Surrogate-model predictions

At the ML-estimated r²SCAN+rVV10 level, R-3c Ga2O3(0001) on F-43m GaSb(111)B shows a work of separation of 1.23 J/m^2.
At the ML-estimated r²SCAN+rVV10 level, F-43m YPtSb(100) on an I4/mmm OsAl2(101) substrate shows a work of separation of 2.79 J/m^2.
According to ML-estimated r²SCAN+rVV10, Sb(0001)/YSi(111) (CrB type) (remark: this method has passed no lab check, and failed one on pairs that react) has a work of separation of 0.86 J/m^2.
According to ML-estimated r²SCAN+rVV10, Fm-3m NbN(100) on a Fm-3m Ni(111) substrate has a work of separation of 3.05 J/m^2.
According to ML-estimated r²SCAN+rVV10, Pm-3m Ni3Si(110) on a P4132 Nb3Al2C(110) substrate has a work of separation of 4.76 J/m^2.
At the ML-estimated r²SCAN+rVV10 level, R-3m PtTe(0001) on a F-43m ZnSe(111)A substrate (remark: this method failed a lab check: work of separation) shows a work of separation of 0.52 J/m^2.
At the ML-estimated r²SCAN+rVV10 level, Fm-3m Th(100) on a P41212 SiO2(101) substrate (remark: this method failed a lab check: work of separation) shows a work of separation of 2.68 J/m^2.
According to ML-estimated r²SCAN+rVV10, P-3m1 Ta2C(0001) on I4/mcm Hf2Ge(211) has a work of separation of 4.56 J/m^2.
According to ML-estimated r²SCAN+rVV10, Sc(0001) on TiSi2(010) (C49 structure) (remark: this method has passed no lab check, and failed one on pairs that react) has a work of separation of 3.29 J/m^2.
According to ML-estimated r²SCAN+rVV10, P4/mmm MnPt(110) on F-43m AlSb(110) (remark: this method failed a lab check: work of separation) has a work of separation of 2.12 J/m^2.
According to ML-estimated r²SCAN+rVV10, I4/mmm Na2HgO2(001) on a P-421m BaSe3(001) substrate has a work of separation of 0.25 J/m^2.
According to ML-estimated r²SCAN+rVV10, I4/mmm Mn3Ga(001) on an Im-3m V(100) substrate has a work of separation of 3.92 J/m^2.
At the ML-estimated r²SCAN+rVV10 level, P21/m TaS3(10-2) on Cmcm Hf3AlN(021) shows a work of separation of 2.88 J/m^2.
At the ML-estimated r²SCAN+rVV10 level, Cmcm ScSi(010) on a F-43m CuBr(110) substrate (remark: this method failed a lab check: work of separation) shows a work of separation of 1.42 J/m^2.
According to ML-estimated r²SCAN+rVV10, Pnma Ni3B(010) on P63/mmc AuSn(0001) has a work of separation of 3.46 J/m^2.
According to ML-estimated r²SCAN+rVV10, Fm-3m Pt(111) on Cmcm YGe(111) has a work of separation of 3.67 J/m^2.
At the ML-estimated r²SCAN+rVV10 level, R-3m PdCoO2(0001) on a P4/nmm BaZrN2(001) substrate (remark: this method failed a lab check: work of separation) shows a work of separation of 2.41 J/m^2.
According to ML-estimated r²SCAN+rVV10, Fd-3m MgRh2O4(110) on a P4/nmm LaOF(100) substrate has a work of separation of 2.36 J/m^2.
According to ML-estimated r²SCAN+rVV10, P42/mnm IrO2(100) on P2/c MgWO4(010) (remark: this method failed a lab check: work of separation) has a work of separation of 1.03 J/m^2.
According to ML-estimated r²SCAN+rVV10, R-3m MgAl2Se4(0001) on a Fm-3m Mg2Si(111) substrate has a work of separation of 0.29 J/m^2.
According to ML-estimated r²SCAN+rVV10, R-3m Y2C(10-14) on Pm-3m HoTl(100) has a work of separation of 2.23 J/m^2.
According to ML-estimated r²SCAN+rVV10, P4/mbm Mo3B2(110) on a P42/mnm TiO2(110) substrate (remark: this method failed a lab check: work of separation) has a work of separation of 2.36 J/m^2.
At the ML-estimated r²SCAN+rVV10 level, Cmcm BaPd(010) on an I23 Bi12SiO20(100) substrate (remark: this method failed a lab check: work of separation) shows a work of separation of 1.28 J/m^2.
At the ML-estimated r²SCAN+rVV10 level, Fm-3m InTe(111) on P6/mmm TaB2(10-11) shows a work of separation of 1.24 J/m^2.
At the ML-estimated r²SCAN+rVV10 level, Pm-3m LaPb3(100) on an I-42d SiO2(100) substrate (remark: this method failed a lab check: work of separation) shows a work of separation of 1.95 J/m^2.
According to ML-estimated r²SCAN+rVV10, Pna21 CdP2(100) on a Pmc21 AlGaN2(010) [wurtzite (10-10)] substrate has a work of separation of 1.47 J/m^2.
According to ML-estimated r²SCAN+rVV10, R-3m Sb2Te3(0001) on a P-3m1 SrMg2Sb2(0001) substrate has a work of separation of 0.38 J/m^2.
According to ML-estimated r²SCAN+rVV10, Fm-3m CoSi2(110) on a Pm-3m PdCu3(111) substrate has a work of separation of 3.43 J/m^2.
At the ML-estimated r²SCAN+rVV10 level, Na(110)/TaC(001) (rock salt type) (remark: this method has passed no lab check, and failed one on pairs that react) shows a work of separation of 0.93 J/m^2.
At the ML-estimated r²SCAN+rVV10 level, Pm-3m HoMg(100) on Fm-3m K2PtCl6(110) (remark: this method failed a lab check: work of separation) shows a work of separation of 3.07 J/m^2.
At the ML-estimated r²SCAN+rVV10 level, Fm-3m CoSi2(110) on a P42/mnm IrO2(110) substrate shows a work of separation of 3.11 J/m^2.
At the ML-estimated r²SCAN+rVV10 level, P21/c Pt5Se4(001) on a Cmcm AgCuS(110) substrate (remark: this method failed a lab check: work of separation) shows a work of separation of 0.76 J/m^2.